Estimates, from a fitted model

# ML-estimated modulus of rigidity [GPa]; ML-estimated formation enthalpy [eV per atom]; ML-estimated average volume per atom [Å³]; ML-estimated polycrystalline bulk modulus [GPa]
Ba0.92Ni4Sb8.16Si3.84 is 46.5, -0.30, 21.4, 90
MnP2 is 130, -0.46, 13.29, 140
Sn4Se3 is 18.1, -0.36, 27.2, 36
SrBCu is 31.7, -0.12, 19.84, 64
CdTe2Se2 is 16.2, -0.24, 28.1, 36
NiO0.91F0.09 is 82, -1.3, 9.41, 190
Im-3m Fe0.92Ni0.08 is 71, -0.01, 11.92, 150
Zn2Si2B4PbO13 is 68, -2.5, 9.93, 130
PbW3N (Pm-3m, no. 221) is 99, 0.13, 14.75, 240
Rb3Ca3InSb4 is 12.5, -0.78, 36.5, 24
CeNi6Ge4 is 61, -0.51, 14.12, 140
Pnma LiYbSi2 is 38.1, -0.48, 18.29, 67
Sr2Zr2SiSnC is 46.5, -0.66, 23.6, 72
TiNbGa is 69, -0.40, 16.72, 140
La4NbCrS10 is 30.7, -2.0, 22.6, 63
C2GeHf3 is 125, -1.0, 14.50, 200